ML estimates for known or invented materials (not calculations):

ML-r2SCAN+U gives H2ZrF7 in No. 148 a 12 component of the elastic stiffness tensor in Voigt notation of 1 GPa.
ML-r²SCAN gives ScIn2GaSn in No. 63 an unscreened plasma energy (minimum over polarisation directions) of 4.73 eV.
ML-r²SCAN predicts that BaTh7Nb7Sb2Rh16 in No. 81 has an imaginary part of the interband dielectric function at 3 eV of 19.2.
ML-r2SCAN0 predicts that Ti8MnSc7O24 in No. 2 has a magnetic moment per atom of 0.064 Bohr magnetons per atom.
ML-r2SCAN+U predicts that Cu8Bi4Ta3NbO24 in No. 148 has a maximum local moment m_max of 0.68 μB.
ML-r²SCAN gives SrGeZnCd2 in No. 119 a real part of the dielectric constant at a wavelength of 633 nm of 6.1.
ML-r²SCAN predicts that Mn7Zn15Ga7Cu7Ni5 in No. 49 has a product of resistivity and mean free path of 17.7 ×10⁻¹⁶ Ω m².
ML-r2SCAN+rVV10 gives Sr2InBi3 in No. 25 a density of states at the Fermi level of 0.395 per eV per atom.
ML-r²SCAN gives BV2Zn in No. 12 a ħω_p (max) of 3.43 eV.
ML-r2SCAN shifted to the HSE06 gap predicts that Ca3Si2O7 in Ima2 has an index of refraction n for 589 nm light of 1.66.
ML-r²SCAN predicts that MnNi5Zn6 in No. 154 has a 12 component of the elastic stiffness tensor in Voigt notation of 119 GPa.
ML-r²SCAN predicts that Ca3Y4S8 in No. 12 has a product of resistivity and mean free path of 27.9 ×10⁻¹⁶ Ω m².